Surrogate-model predictions

{"compound": "cubic LaMg(100) on cubic VN(100)", "method": "surrogate r2SCAN+rVV10", "work of separation W_sep [J/m^2]": 1.95}
{"compound": "zinc-blende AlSb(110) on cubic Ba2MgWO6(100)", "method": "surrogate r2SCAN+rVV10", "work of separation W_sep [J/m^2]": 0.64}
{"compound": "I4/mmm NbPd3(001) on Cmcm Gd3NbO7(010)", "method": "surrogate r2SCAN+rVV10", "remark": "this method failed a lab check: work of separation", "work of separation W_sep [J/m^2]": 1.44}
{"compound": "Pm-3m PrB6(111) on Pm-3m SrTl(110)", "method": "surrogate r2SCAN+rVV10", "work of separation W_sep [J/m^2]": 1.24}
{"compound": "cubic PbSe(111) on SiC(110) (F-43m)", "method": "surrogate r2SCAN+rVV10", "work of separation W_sep [J/m^2]": 1.12}
{"compound": "CrB-type TaB(111) on tetragonal FePd(001)", "method": "surrogate r2SCAN+rVV10", "work of separation W_sep [J/m^2]": 5.27}
{"compound": "C2/m NbTe2(10-1) on Fm-3m Pb(100)", "method": "surrogate r2SCAN+rVV10", "work of separation W_sep [J/m^2]": 0.49}
{"compound": "fcc Ag(100) on D03 Fe3Al(110)", "method": "surrogate r2SCAN+rVV10", "work of separation W_sep [J/m^2]": 2.78}
{"compound": "tetragonal Ti2N(110) on orthorhombic ZrPtGe(001)", "method": "surrogate r2SCAN+rVV10", "work of separation W_sep [J/m^2]": 4.38}
{"compound": "cubic CoSi(111) on cubic Nb3Sn(110)", "method": "surrogate r2SCAN+rVV10", "work of separation W_sep [J/m^2]": 4.49}
{"compound": "Sr(001) bonded to MoSi2(001)", "method": "surrogate r2SCAN+rVV10", "remark": "this method has passed no lab check, and failed one on pairs that react", "work of separation W_sep [J/m^2]": 2.08}
{"compound": "orthorhombic ZrPtGe(001) on rhombohedral YOF(01-12)", "method": "surrogate r2SCAN+rVV10", "remark": "this method failed a lab check: work of separation", "work of separation W_sep [J/m^2]": 1.57}
{"compound": "P63/mcm Zr5Ge3(10-10) on Pm-3m RbAu(110)", "method": "surrogate r2SCAN+rVV10", "remark": "this method failed a lab check: work of separation", "work of separation W_sep [J/m^2]": 1.58}
{"compound": "fcc Pb(100) on trigonal PtSe2(0001)", "method": "surrogate r2SCAN+rVV10", "work of separation W_sep [J/m^2]": 0.58}
{"compound": "tetragonal Ba2CaWO6(101) on cubic Ba2MgWO6(111)", "method": "surrogate r2SCAN+rVV10", "work of separation W_sep [J/m^2]": 2.9}
{"compound": "Fd-3m LaPt2(111) on Im-3m Nb(111)", "method": "surrogate r2SCAN+rVV10", "work of separation W_sep [J/m^2]": 3.02}
{"compound": "antifluorite Rh2P(100) on tetragonal BaTiO3(100)", "method": "surrogate r2SCAN+rVV10", "remark": "this method failed a lab check: work of separation", "work of separation W_sep [J/m^2]": 3.25}
{"compound": "tetragonal Ni3P(100) on trigonal Mg3Nb6O11(01-12)", "method": "surrogate r2SCAN+rVV10", "remark": "this method failed a lab check: work of separation", "work of separation W_sep [J/m^2]": 2.05}
{"compound": "bcc Mo(100) on tetragonal V5Si3(110)", "method": "surrogate r2SCAN+rVV10", "work of separation W_sep [J/m^2]": 5.01}
{"compound": "orthorhombic V2B3(010) on orthorhombic Nb2C(100)", "method": "surrogate r2SCAN+rVV10", "work of separation W_sep [J/m^2]": 4.82}
{"compound": "tetragonal LaOF(100) on orthorhombic AlInN2(100) [wurtzite (11-20)]", "method": "surrogate r2SCAN+rVV10", "work of separation W_sep [J/m^2]": 1.53}
{"compound": "Rh(001) on V-ended VB2(0001) (aluminium diboride structure)", "method": "surrogate r2SCAN+rVV10", "remark": "this method has passed no lab check, and failed one on pairs that react", "work of separation W_sep [J/m^2]": 6.68}
{"compound": "Pnma BaBr2(100) on Pm-3m RbCaF3(100)", "method": "surrogate r2SCAN+rVV10", "work of separation W_sep [J/m^2]": 0.44}
{"compound": "B2 TiRe(110) on orthorhombic LaCrO3(100)", "method": "surrogate r2SCAN+rVV10", "remark": "this method failed a lab check: work of separation", "work of separation W_sep [J/m^2]": 3.23}